Estimates for ideal, clean interfaces

Formula & Method & Remark & Work of separation [J/m²] \\
\hline
Pm-3m CsCl(110) on P21/m TiS3(001) & ML-estimated r2SCAN+rVV10 & - & 0.25 \\
VB(010)/Co2MnGa(110) interface & ML-estimated r2SCAN+rVV10 & - & 5.04 \\
GaAs(100)/perovskite CaSnO3(010) interface & ML-estimated r2SCAN+rVV10 & - & 1.56 \\
Pd(001) on B-ended MgB2(0001) (aluminium diboride structure) & ML-estimated r2SCAN+rVV10 & this method has passed no lab check, and failed one on pairs that react & 4.42 \\
CrO2(100)/trigonal GeO2(01-11) interface & ML-estimated r2SCAN+rVV10 & this method failed a lab check: work of separation & 1.88 \\
I41md NbP(001) on Fm-3m YH2(111) & ML-estimated r2SCAN+rVV10 & - & 2.91 \\
KAuO2(001)/cubic ZrO2(111) interface & ML-estimated r2SCAN+rVV10 & - & 0.29 \\
SrMg2Bi2(0001)/RbLuSe2(0001) interface & ML-estimated r2SCAN+rVV10 & - & 0.22 \\